Machine-learning estimates, not calculations

β-Si3N4 [P63/m], extra, interstitial Cr atom beside P in place of one Si atom
functional: surrogate HSE06
remark: shallow levels aren't counted
transition level above valence band (+3/+2): 0.5 eV

α-SnO [P4/nmm], N_i defect directly beside substitutional S on the O site
functional: surrogate HSE06
remark: shallow levels aren't counted
position of the +1/-1 level above the VBM: 0.37 eV

wurtzite GaN [P63mc], substitutional Fe on the Ga site and a single Ta atom replacing Ga on neighbouring sites
functional: ML-estimated HSE06
remark: shallow levels aren't counted
ε(+2/+1) − E_V: 1.73 eV

periclase (MgO), nearest-neighbor pair of a copper interstitial and sodium in place of one magnesium atom
functional: estimated HSE06
remark: shallow levels aren't counted
ε(+2/+1) − E_V: 0.79 eV

zinc-blende SiGe, P on Ge's site next to interstitial Ni, an ordered alloy
functional: ML-HSE06
remark: shallow levels aren't counted
+1/0 charge-state transition energy above the VBM: 1.02 eV

bixbyite Sc2O3, Mn on the Sc sublattice immediately neighbouring the Sc monovacancy
functional: ML-HSE06
remark: shallow levels aren't counted
+2/+1 level relative to the VBM: 0.8 eV

ZrSiO4 [I41/amd], complex of Ni in place of one Zr atom and a Cr atom at an interstitial site
functional: surrogate HSE06
remark: shallow levels aren't counted
ε(-1/-2) referenced to the valence band edge: 5.51 eV

β-Ga2O3 [C2/m], S occupying one O site adjacent to the Be interstitial
functional: ML-estimated HSE06
remark: shallow levels aren't counted
transition level for +4/+2 relative to the VBM: 1.1 eV

α-quartz SiO2, Fe_i interstitial beside C at an O site
functional: surrogate HSE06
remark: shallow levels aren't counted
E(-1/-2) − E_VBM: 6.93 eV

monoclinic ZrO2 [P21/c], interstitial Na paired with B substituting for Zr at nearest-neighbour distance
functional: ML-predicted HSE06
remark: shallow levels aren't counted
transition level above valence band (-1/-2): 4.87 eV

4H-SiC [P63mc], S_C-Cl_i complex
functional: ML-estimated HSE06
remark: shallow levels aren't counted
0/-1 thermodynamic level (from VBM): 2.91 eV

wurtzite BeO, one In atom in place of a host Be atom and the K_i defect side by side
functional: surrogate HSE06
remark: shallow levels aren't counted
ε(0/-1) above the valence band maximum: 8.43 eV

cuprite Cu2O, complex of Ag occupying one Cu site and In substituting for Cu at nearest-neighbour separation
functional: ML-estimated HSE06
remark: shallow levels aren't counted
transition level above valence band (+1/0): 1.21 eV

bixbyite In2O3 [Ia-3], Al atom occupying an In site paired with P substituting for O
functional: ML-predicted HSE06
remark: shallow levels aren't counted
transition level above valence band (+3/+1): 1.92 eV

α-Al2O3, Mg on Al's site next to Ta on Al's site
functional: estimated HSE06
remark: shallow levels aren't counted
0/-1 level relative to the VBM: 6.36 eV

BN [F-43m], nearest-neighbour pair of O occupying one N site and the Ti-on-B substitution
functional: estimated HSE06
remark: shallow levels aren't counted
ε(+1/0) above the valence band maximum: 3.87 eV

rhombohedral LaAlO3, P_O substitution beside calcium on the lanthanum site
functional: ML-HSE06
remark: shallow levels aren't counted
E(+6/+4) − E_VBM: 0.97 eV

zinc-blende GaAs, N on the As sublattice adjacent to substitutional Zr on the Ga site
functional: ML-HSE06
remark: shallow levels aren't counted
+1/0 level, VBM-referenced: 1.2 eV

rutile TiO2, complex of indium substituting for titanium and a manganese atom at an interstitial site
functional: surrogate HSE06
remark: shallow levels aren't counted
+1/0 level, VBM-referenced: 2.41 eV

wurtzite AlN [P63mc], beryllium interstitial beside silver on the aluminum site
functional: ML-predicted HSE06
remark: shallow levels aren't counted
E(0/-2) − E_VBM: 5.1 eV

monoclinic HfO2, Be substituting for Hf paired with Cd in place of one Hf atom
functional: ML-HSE06
remark: shallow levels aren't counted
transition level above valence band (0/-1): 1.16 eV

orthorhombic Si2N2O, iron in place of one silicon atom next to manganese at a silicon site
functional: estimated HSE06
remark: shallow levels aren't counted
transition level for -2/-3 relative to the VBM: 4.8 eV

bulk 2H-WSe2, nearest-neighbour pair of the H interstitial and Zn at a site normally held by W
functional: ML-estimated HSE06
remark: shallow levels aren't counted
transition level for -1/-3 relative to the VBM: 1.18 eV

wurtzite ZnO, Sc_Zn-Ti_Zn complex
functional: ML-predicted HSE06
remark: shallow levels aren't counted
thermodynamic +3/+2 level above the valence band: 1.85 eV

germanium, P at a Ge site paired with S at a Ge site
functional: estimated HSE06
remark: shallow levels aren't counted
position of the +1/-1 level above the VBM: 0.74 eV

cubic Y2O3 [Ia-3], interstitial Cu next to interstitial O
functional: surrogate HSE06
remark: shallow levels aren't counted
+3/+2 ionization level above the VBM: 0.5 eV

rutile GeO2 [P42/mnm], substitutional C on the Ge sublattice next to La at a Ge site
functional: ML-HSE06
remark: shallow levels aren't counted
position of the +1/0 level above the VBM: 0.65 eV

hexagonal La2O3 [P-3m1], Sn on the La sublattice and substitutional F on the O site on neighbouring sites
functional: ML-HSE06
remark: shallow levels aren't counted
energy of the 0/-2 transition above the valence band top: 4.66 eV

zinc-blende InP [F-43m], S occupying one P site paired with the N_i defect at nearest-neighbour distance
functional: ML-predicted HSE06
remark: shallow levels aren't counted
position of the +1/0 level above the VBM: 0.28 eV

diamond, O on C's site next to interstitial F
functional: estimated HSE06
remark: shallow levels aren't counted
position of the -1/-2 level above the VBM: 5.24 eV

diamond cubic Si [Fd-3m], Lu at a site normally held by Si paired with B occupying one Si site at nearest-neighbour distance
functional: ML-estimated HSE06
remark: shallow levels aren't counted
location of ε(0/-1) above the valence band edge: 0.61 eV

HfZrO4 [Pc], nearest-neighbour configuration of Al at a site normally held by Hf and a single Sr atom replacing Hf, an ordered alloy
functional: ML-predicted HSE06
remark: shallow levels aren't counted
transition level above valence band (0/-1): 1.03 eV